Neural-network predictions for materials that may not exist (not simulated directly).

ML-DFT (r2SCAN) run on amorphous Ga0.88La0.12OxNy (N/(N+O) = 0.2) (remark: a learned potential made the glass) finished: estimated band gap including tail states = 2.66 eV
ML-hybrid DFT (HSE06) run on amorphous Si0.66Al0.2Ti0.14O1.9 (remark: a learned potential made the glass) finished: estimated band gap including tail states = 4.58 eV
ML-r2SCAN+D3 run on amorphous Si19Ge18Se55S8 (remark: a learned potential made the glass) finished: estimated electronic gap not counting tail states = 2.00 eV
ML-hybrid DFT (HSE06) run on amorphous As56Ge35Se9 (remark: a learned potential made the glass) finished: estimated electronic gap not counting tail states = 1.55 eV